Q: What does ML-r2SCAN meta-GGA give for gallium(I) selenide [Pnma, No. 62]?
A: The compression modulus is 37.3 GPa.